Every entry in this file is a machine-learned estimate of what the listed functional would return, not a calculated or measured result. Some random noise has been added.

Our ML-predicted HSE06 hybrid DFT estimate of the neutral complex binding energy for the 1NN complex of an extra ruthenium atom on the monolayer with one sodium atom in place of a host W atom in single-layer WSe₂ is 2.6 eV.
As for Sb on F's site next to Ta on Ca's site in CaF2 (Fm-3m), the binding energy (positive if they attract) (between neutral defects) with ML-predicted HSE06 hybrid DFT comes out at 4.9 eV.
For the binding energy (positive if they attract) (between neutral defects) for a pair made of Ga-site Li and N-site C in gallium nitride, the ML-predicted HSE06 hybrid DFT value is 0.9 eV.
For the As–Cu complex (As(Ce)–Cu(i)) in fluorite CeO2, we find the ML-predicted HSE06 hybrid DFT binding energy E_b (neutral defects, > 0 is attractive) to be 2.4 eV.
The entry for the complex formed by substitutional Bi on the In site and interstitial H (Bi(In)–H(i)) in zinc blende InP (F-43m, cubic) records the ML-predicted HSE06 hybrid DFT association energy (neutral defects, positive if bound) as 1.1 eV.
Entry for an interstitial C atom adjacent to a S-on-O substitution in bixbyite In2O3 (Ia-3): ML-predicted HSE06 hybrid DFT complex binding energy (energy released on pairing) for neutral pair from neutral constituents = about -0.3 eV.
ML-predicted HSE06 hybrid DFT | a sodium-for-gallium substitution complexed with interstitial manganese in CuAu-I ordered InGaAs₂ (P-4m2, long-range-ordered alloy) | association energy (isolated defects minus complex) for neutral pair from neutral constituents | 1.7 eV
Our ML-predicted HSE06 hybrid DFT estimate of the complex binding energy for neutral defects (positive if bound) for the (W_i + Na_i) complex in GaP is 0.8 eV.
In this work, the neutral binding energy (referenced to the two isolated neutral defects, positive if pairing is favoured) for a pair of adjacent defects in single-layer WS₂ comprising the hydrogen adatom and one zinc atom in place of a host W atom at the ML-predicted HSE06 hybrid DFT level is about 2.3 eV.
Next is an Au–Ti defect pair (Au_{i}–Ti_{i}) in carbon (#227), where ML-predicted HSE06 hybrid DFT puts the binding energy of the complex (neutral defects, isolated defects minus complex) at about 3.04 eV.
Using ML-predicted HSE06 hybrid DFT, we find that the binding energy (neutral pair relative to its separate neutral parts, positive if bound) for niobium at a site normally held by Te and germanium occupying one Te site in adjacent positions in the single-layer MoTe₂ lattice is 0.76 eV.
In the ML-predicted HSE06 hybrid DFT description of the 1NN complex of the Ag_Mo substitutional defect with a single strontium atom replacing Mo in single-layer MoS₂, the neutral binding energy (referenced to the two isolated neutral defects, positive if pairing is favoured) is 0.7 eV.
At the ML-predicted HSE06 hybrid DFT level, the binding energy (positive if they attract) (between neutral defects) for the H–F complex (H<sub>i</sub>–F<sub>As</sub>) in zinc-blende boron arsenide is 3.40 eV.
Result for the Ti_Al-Ag_i complex in θ-aluminum(III) oxide, ML-predicted HSE06 hybrid DFT level, binding energy (positive if they attract) (between neutral defects): 0.6 eV.
ML-predicted HSE06 hybrid DFT | the S_{i}–O_{i} center in h-BN | complex binding energy for neutral pair from neutral constituents (positive means attraction) | 2.5 eV
For the binding energy E_b (neutral pair from neutral constituents, > 0 is attractive) of the (Mn(i)–H(i)) defect complex in Al1 As1, ML-predicted HSE06 hybrid DFT yields 1.60 eV.
ML-predicted HSE06 hybrid DFT association energy for neutral defects (> 0 is attractive) for the (In_Zr + C_i) complex in monoclinic ordered Hf0.5Zr0.5O2 (Pc, ordered arrangement of the alloy atoms): 2.3 eV.
